At the ML-r2SCAN with HSE06 band edges level, a substitutional F impurity at the O site (F_{O}) in SrN2O6 in Pa-3 (remark: further charges may be stable) shows a transition level above valence band (+1/0) of 2.16 eV. According to ML-r2SCAN+rVV10 with HSE06 band edges, a substitutional F impurity at the Te site (F_{Te}) in AlHg2AgTe4 in I-4 (remark: further charges may be stable) has a transition level above valence band (+1/0) of 0.82 eV. According to ML-hybrid DFT (HSE06), an O vacancy (V_{O}) in MnYAsO in R-3m (remark: further charges may be stable) has a transition level above valence band (+1/0) of 0.66 eV. At the ML-r2SCAN+rVV10 with HSE06 band edges level, H at an interstitial site (H_{i}) in Pd3Rb2Se4 in Fddd (remark: further charges may be stable) shows a transition level above valence band (+1/0) of 0.90 eV. According to ML-DD-RSH-CAM, a substitutional Co impurity at the Ga site (Co_{Ga}) in Ga2Ru in Fddd (remark: further charges may be stable) has a transition level above valence band (+1/0) of 0.01 eV. At the ML-hybrid DFT (HSE06) level, a substitutional Ho impurity at the Cd site (Ho_{Cd}) in BeCd3Te4 in I-42m (remark: further charges may be stable; 4f levels left out) shows a transition level above valence band (+1/0) of 2.00 eV. At the ML-DD-RSH-CAM level, P on Mn's site in MnSi4P5 in P1 (remark: further charges may be stable) shows a transition level above valence band (+1/0) of 0.91 eV. At the ML-hybrid DFT (HSE06) level, Pd on the Mg site (Pd_{Mg}) in Fe2PdMgO6 in Cmmm (remark: further charges may be stable) shows a transition level above valence band (+1/0) of 1.45 eV. According to ML-hybrid DFT (HSE06), Zn on the vanadium site (Zn_{V}) in V2ZnO6 in C2/m (remark: further charges may be stable) has a transition level above valence band (+1/0) of 0.98 eV. According to ML-DD-RSH-CAM, a substitutional Cl impurity at the S site (Cl_{S}) in defect-spinel Al2S3 (remark: further charges may be stable) has a transition level above valence band (+1/0) of 2.95 eV. At the ML-hybrid DFT (HSE06) level, a N vacancy (V_{N}) in NbMg2N3 in Cmc21 (remark: further charges may be stable) shows a transition level above valence band (+1/0) of 2.97 eV. According to ML-hybrid DFT (HSE06), Si on Ga's site in Ga2S3 in I41/amd (remark: further charges may be stable) has a transition level above valence band (+1/0) of 2.06 eV.